Estimates from a network trained on simulations for materials that may not exist (not calculations)

Mo(100) on NbP(001)
functional: ML-r2SCAN+rVV10
work function difference (film minus the substrate): -0.29 eV

RbYVBr<sub>6</sub> (space group P-31c)
functional: ML-r2SCAN+U+rVV10 shifted to the HSE06 gap
Abbe number: 31.3